Estimated by a model fitted to DFT

| crystal | symmetry | system | theory | result |
|---|---|---|---|---|
| monoclinic hafnia | P21/c, no. 14 | complex of a N interstitial defect and a F interstitial defect | surrogate HSE06 hybrid DFT | binding energy (positive if they attract) (F_i(-1) + N_i(-1) → F_i–N_i(-2)) 0.18 eV |
| gallium(III) nitride (GaN) | - | complex of Sn on the Ga site and a N-on-Ga antisite defect | ML-HSE06 hybrid DFT | binding energy (positive if they attract) (N_Ga(0) + Sn_Ga(+1) → N_Ga–Sn_Ga(+1)) 0.48 eV |
| alpha-aluminum oxide | - | complex of a Cl interstitial defect and Ga on the Al site | estimated HSE06 hybrid DFT | binding energy (positive if they attract) (Ga_Al(0) + Cl_i(+1) → Ga_Al–Cl_i(+1)) 0.21 eV |
| 3C-silicon carbide | F-43m, no. 216 | complex of a Ni interstitial defect and a C interstitial | ML-estimated HSE06 hybrid DFT | binding energy (positive if they attract) (C_i(-1) + Ni_i(0) → C_i–Ni_i(-1)) 1.6 eV |
| bixbyite indium(III) oxide | - | complex of a Ni interstitial defect and Cd on the In site | ML-estimated HSE06 hybrid DFT | binding energy (positive if they attract) (Cd_In(-1) + Ni_i(+2) → Cd_In–Ni_i(+1)) 1.28 eV |
| aluminum nitride (AlN) | - | complex of a Be interstitial defect and P on the N site | ML-predicted HSE06 hybrid DFT | binding energy (positive if they attract) (P_N(0) + Be_i(0) → P_N–Be_i(0)) 0.4 eV |